Estimates for ideal, clean interfaces

NbIr(110) on a Hf2Ge(112) substrate; ML-predicted r2SCAN+rVV10; work of separation (WoS): 4.08 J/m2
CrB(021) on a Cu(100) substrate; ML-predicted r2SCAN+rVV10; work of separation (WoS): 4.07 J/m2